Output of a DFT surrogate for possibly hypothetical materials (not first-principles results).

formula; symmetry; case; functional; remark; result
Cu63B20Si17 metallic glass; -; -; ML-r2SCAN meta-GGA; a learned potential made the glass; formation energy 0.10 eV per atom
CdGe2Br6; No. 12; -; ML-r2SCAN+rVV10; -; E_form -0.72 eV per atom
VRh3Al4; No. 123; (104) slab; ML-r2SCAN meta-GGA; -; E_ads(O) from r2SCAN -1.84 eV
MgS; F-43m; F on S's site; ML-r2SCAN with HSE06 band edges; further charges may be stable; E(0/−1) - E_VBM 3.84 eV